# Approximate values from a learned model for known or invented materials (not first-principles results)

[ML-r2SCAN meta-GGA] melt-quenched amorphous GaBZrNaOxNy (Ga:B:Zr:Na = 73:11:8:8, O:N = 78:22) (remark: a learned potential made the glass): low-frequency dielectric constant = 11.8
[ML-r2SCAN meta-GGA] Si₀.₃₄Zr₀.₂₇Al₀.₂Sr₀.₁₉O₁.₃₀₈N₀.₂₆₈ glass (remark: a learned potential made the glass): low-frequency dielectric constant = 11.7
[ML-r2SCAN meta-GGA] 64.7ZnO-19.8In₂O₃-12HfO₂-3.6SnO₂ glass (mol%) (remark: a learned potential made the glass): low-frequency dielectric constant = 15.4
[ML-r2SCAN meta-GGA] As₁₈Ge₁₄Ni₁₁Se₅₇ glass (remark: a learned potential made the glass): low-frequency dielectric constant = 10.3
[ML-r2SCAN meta-GGA] amorphous Si51Cr32Sc17 oxide (remark: a learned potential made the glass): low-frequency dielectric constant = 7.50
[ML-r2SCAN meta-GGA] amorphous Ti87La13 oxide (remark: a learned potential made the glass): low-frequency dielectric constant = 31.4
[ML-r2SCAN meta-GGA] amorphous Hf88Si12 oxynitride with 31% N (remark: a learned potential made the glass): low-frequency dielectric constant = 20.5
[ML-r2SCAN meta-GGA] 91.9SiO₂-4.9Al₂O₃-3.2B₂O₃ glass (mol%) (remark: a learned potential made the glass): low-frequency dielectric constant = 3.93
[ML-r2SCAN meta-GGA] 91.1SiO₂-4.7Al₂O₃-4.2ZrO₂ glass (mol%) (remark: a learned potential made the glass): low-frequency dielectric constant = 4.21
[ML-r2SCAN meta-GGA] Ge₂₉Se₆₀S₁₁ glass (remark: a learned potential made the glass): low-frequency dielectric constant = 7.37
[ML-r2SCAN meta-GGA] amorphous Al50Sb50 oxynitride with 55% N (remark: a learned potential made the glass): low-frequency dielectric constant = 17.1
[ML-r2SCAN meta-GGA] amorphous Si94Ta6 oxynitride with 6% N (remark: a learned potential made the glass): low-frequency dielectric constant = 4.41
[ML-r2SCAN meta-GGA] 42.6Ga₂O₃-21.3In₂O₃-36.1SnO₂ glass (mol%) (remark: a learned potential made the glass): low-frequency dielectric constant = 13.6
[ML-r2SCAN meta-GGA] 58SiO₂-18.3K₂O-23.7MgO glass (mol%) (remark: a learned potential made the glass): low-frequency dielectric constant = 6.38
[ML-r2SCAN meta-GGA] amorphous Ge60Zr40 oxide (remark: a learned potential made the glass): low-frequency dielectric constant = 11.7
[ML-r2SCAN meta-GGA] amorphous Ti58Hf33La9 oxide (remark: a learned potential made the glass): low-frequency dielectric constant = 25.3
[ML-r2SCAN meta-GGA] 87SiO₂-13Sc₂O₃ glass (mol%) (remark: a learned potential made the glass): low-frequency dielectric constant = 5.78
[ML-r2SCAN meta-GGA] amorphous Mo39Mg29Si20Ti12 oxide (remark: a learned potential made the glass): low-frequency dielectric constant = 10.8
[ML-r2SCAN meta-GGA] amorphous Ta88Ba7Hf5 oxide (remark: a learned potential made the glass): low-frequency dielectric constant = 18.8
[ML-r2SCAN meta-GGA] 77Bi₂O₃-23Ta₂O₅ glass (mol%) (remark: a learned potential made the glass): low-frequency dielectric constant = 27.7
[ML-r2SCAN meta-GGA] 29.6Nb₂O₅-59.2SnO₂-11.3In₂O₃ glass (mol%) (remark: a learned potential made the glass): low-frequency dielectric constant = 17.4
[ML-r2SCAN meta-GGA] amorphous Zn77Co18Si5 oxide (remark: a learned potential made the glass): low-frequency dielectric constant = 12.4
[ML-r2SCAN meta-GGA] 73.9Ga₂O₃-26.1ZnO glass (mol%) (remark: a learned potential made the glass): low-frequency dielectric constant = 11.4
[ML-r2SCAN meta-GGA] amorphous As39Se39Si22 (remark: a learned potential made the glass): low-frequency dielectric constant = 8.6